Output of a DFT surrogate for possibly hypothetical materials (not first-principles results)

When LuAl3B4O12 [R32] (temp. 300 K) is calculated with ML-r2SCAN, the κL (isotopically pure) is 10 W m-1 K-1.

When Hg4Ga4Ca5Se5S2 [P21/c] (temp. 300 K) is calculated with ML-r²SCAN+rVV10, the κL (isotopically pure) is 1.0 W m-1 K-1.

When AgDyO2 [R-3m] is calculated with ML-r2SCAN, the average lattice thermal conductivity κL at 300 K without isotope scattering (Boltzmann transport equation, r2SCAN) is 13 W m-1 K-1.

When PbGe2S3 [P3m1] (temperature: 300) is calculated with ML-r²SCAN+rVV10, the average lattice thermal conductivity κL at 300 K without isotope scattering (Boltzmann transport equation, r2SCAN) is 1.4 W m-1 K-1.

When TiLaSbO6 [P2/m] (temp. 300 K) is calculated with ML-r²SCAN+U, the κL (isotopically pure) is 4 W m-1 K-1.

We ran ML-r2SCAN on Be2YCeGeO7 [P1] and found that its average lattice thermal conductivity κL at 300 K without isotope scattering (Boltzmann transport equation, r2SCAN) is 4 W m-1 K-1.

We ran ML-r2SCAN on BaCoSn3O15 [Cmm2] (at 300 K) and found that its κL (isotopically pure) is 3 W m-1 K-1.

We ran ML-r2SCAN on ordered InSb0.8P0.2 [I-4m2] (temperature: 300) and found that its average lattice thermal conductivity κL at 300 K without isotope scattering (Boltzmann transport equation, r2SCAN) is 10 W m-1 K-1.

When In4K4Ge19 [P-43n] (temperature: 300) is calculated with ML-r2SCAN, the average lattice thermal conductivity κL at 300 K without isotope scattering (Boltzmann transport equation, r2SCAN) is 2.6 W m-1 K-1.

When Zr3O7 [P21/m] (temp. 300 K) is calculated with ML-r2SCAN, the κL (isotopically pure) is 7 W m-1 K-1.

When BaCa6Zn3Sn2O12 [C2] (at 300 K) is calculated with ML-r2SCAN, the κL (isotopically pure) is 2.1 W m-1 K-1.

When Mo2CrV2CsO10 [P2/c] (temp. 300 K) is calculated with ML-r²SCAN+U, the κL (isotopically pure) is 5 W m-1 K-1.